Estimates for ideal, clean interfaces

Mo5Ge3 (100) deposited on Co2B (101); ML-predicted r2SCAN+rVV10; work of separation: 3 J/m²